Estimated by a model fitted to DFT

## hexagonal Zr<sub>5</sub>Al<sub>3</sub>C(0001)/cubic ZnSe(111)B
ML-r²SCAN+rVV10 results
remark: this method failed a lab check: work of separation
work per unit area to separate the interface into two free surfaces: 2.13 J/m2

## cubic Ag(111)/orthorhombic PtSi(100)
ML-r²SCAN+rVV10 results
work per unit area to separate the interface into two free surfaces: 2.24 J/m2

## monoclinic NbTe<sub>2</sub>(20-1)/cubic VTc(110)
ML-r²SCAN+rVV10 results
work per unit area to separate the interface into two free surfaces: 1.96 J/m2

## P63/mmc Be(0001) on Fm-3m Pd(100)
ML-r²SCAN+rVV10 results
work per unit area to separate the interface into two free surfaces: 4.7 J/m2

## R-3m NaHF2(11-20) on C2/m SrBi2O4(100)
ML-r²SCAN+rVV10 results
work per unit area to separate the interface into two free surfaces: 0.26 J/m2

## P42/mnm Ti2N(111) on P4/mmm CoPt(101)
ML-r²SCAN+rVV10 results
work per unit area to separate the interface into two free surfaces: 4.46 J/m2

## hexagonal Ta<sub>2</sub>AlC(0001)/cubic Li<sub>2</sub>S(111)
ML-r²SCAN+rVV10 results
remark: this method failed a lab check: work of separation
work per unit area to separate the interface into two free surfaces: 1.09 J/m2

## Pnnm Zr2Se(100) on Cmcm ZrGe2(010)
ML-r²SCAN+rVV10 results
work per unit area to separate the interface into two free surfaces: 2.43 J/m2

## P6/mmm ThIr5(10-10) on Pnma TiSi(001)
ML-r²SCAN+rVV10 results
work per unit area to separate the interface into two free surfaces: 4.32 J/m2

## orthorhombic SrSn(001)/hexagonal Nb<sub>2</sub>AlC(0001)
ML-r²SCAN+rVV10 results
work per unit area to separate the interface into two free surfaces: 2.16 J/m2

## cubic NiSi<sub>2</sub>(110)/tetragonal AgAuF<sub>4</sub>(110)
ML-r²SCAN+rVV10 results
remark: this method failed a lab check: work of separation
work per unit area to separate the interface into two free surfaces: 1.95 J/m2

## orthorhombic IrSi(101)/cubic TmTl(100)
ML-r²SCAN+rVV10 results
work per unit area to separate the interface into two free surfaces: 3.56 J/m2

## cubic Ta(110)/hexagonal LaSeF(10-12)
ML-r²SCAN+rVV10 results
remark: this method failed a lab check: work of separation
work per unit area to separate the interface into two free surfaces: 1.81 J/m2

## tetragonal W<sub>5</sub>Si<sub>3</sub>(100)/cubic Co(111)
ML-r²SCAN+rVV10 results
work per unit area to separate the interface into two free surfaces: 2.99 J/m2

## cubic HoRh(100)/trigonal SrZn<sub>2</sub>P<sub>2</sub>(0001)
ML-r²SCAN+rVV10 results
remark: this method failed a lab check: work of separation
work per unit area to separate the interface into two free surfaces: 2.62 J/m2

## cubic HoTl(100)/cubic YIr<sub>2</sub>(111)
ML-r²SCAN+rVV10 results
work per unit area to separate the interface into two free surfaces: 3.75 J/m2

## P6/mmm TaB2(0001) on Pnma IrGe(001)
ML-r²SCAN+rVV10 results
work per unit area to separate the interface into two free surfaces: 4.34 J/m2

## hexagonal Ti<sub>2</sub>InN(0001)/cubic Nb<sub>3</sub>Pt(110)
ML-r²SCAN+rVV10 results
work per unit area to separate the interface into two free surfaces: 5.13 J/m2

## Ga-terminated Ti<sub>2</sub>GaC(0001) (211 MAX structure)–Na(110) interface
ML-r²SCAN+rVV10 results
remark: this method has passed no lab check, and failed one on pairs that react
reversible work per unit area to separate the interface into two free surfaces: 1.26 J/m2

## tetragonal WSi<sub>2</sub>(001)/monoclinic LuNbO<sub>4</sub>(010)
ML-r²SCAN+rVV10 results
remark: this method failed a lab check: work of separation
work per unit area to separate the interface into two free surfaces: 1.18 J/m2

## VB(101) (CrB structure)–Ir(111) interface
ML-r²SCAN+rVV10 results
remark: this method has passed no lab check, and failed one on pairs that react
reversible work per unit area to separate the interface into two free surfaces: 4.65 J/m2

## cubic Co<sub>2</sub>MnSi(111)/orthorhombic Cu<sub>3</sub>Sn(001)
ML-r²SCAN+rVV10 results
work per unit area to separate the interface into two free surfaces: 3.2 J/m2

## Mo<sub>2</sub>C(101) (ζ-Fe2N structure)–Ta(110) interface
ML-r²SCAN+rVV10 results
remark: this method has passed no lab check, and failed one on pairs that react
reversible work per unit area to separate the interface into two free surfaces: 4.95 J/m2

## monoclinic HfS<sub>3</sub>(001)/cubic BaSnO<sub>3</sub>(110)
ML-r²SCAN+rVV10 results
work per unit area to separate the interface into two free surfaces: 0.34 J/m2

## cubic Si(111)/rhombohedral AlF<sub>3</sub>(10-14)
ML-r²SCAN+rVV10 results
work per unit area to separate the interface into two free surfaces: 1 J/m2

## cubic LaZn(110)/monoclinic TaON(100)
ML-r²SCAN+rVV10 results
remark: this method failed a lab check: work of separation
work per unit area to separate the interface into two free surfaces: 1.83 J/m2

## cubic YN(100)/cubic OsSi(100)
ML-r²SCAN+rVV10 results
work per unit area to separate the interface into two free surfaces: 2.86 J/m2

## Sn-terminated Zr<sub>2</sub>SnC(0001) (211 MAX structure)–Rh(001) interface
ML-r²SCAN+rVV10 results
remark: this method has passed no lab check, and failed one on pairs that react
reversible work per unit area to separate the interface into two free surfaces: 4.05 J/m2

## hexagonal AuSn(0001)/trigonal Ti<sub>6</sub>O(0001)
ML-r²SCAN+rVV10 results
work per unit area to separate the interface into two free surfaces: 3.43 J/m2

## tetragonal Sn(110)/cubic VFeSb(100)
ML-r²SCAN+rVV10 results
remark: this method failed a lab check: work of separation
work per unit area to separate the interface into two free surfaces: 2.23 J/m2

## orthorhombic Ca<sub>2</sub>GeO<sub>4</sub>(010)/monoclinic HfZrO<sub>4</sub>(10-2) [ferroelectric hafnia (210)]
ML-r²SCAN+rVV10 results
work per unit area to separate the interface into two free surfaces: 2.33 J/m2

## orthorhombic PtGe<sub>2</sub>(110)/cubic HoAs(100)
ML-r²SCAN+rVV10 results
work per unit area to separate the interface into two free surfaces: 1.26 J/m2